- bcc tungsten, chromium dissolved at low concentration: ML-r2SCAN solution energy relative to the elemental solute 0.36 eV
- Sb in R-3m, dilute Sn solute: ML-r²SCAN+rVV10 solution energy relative to the elemental solute 0.05 eV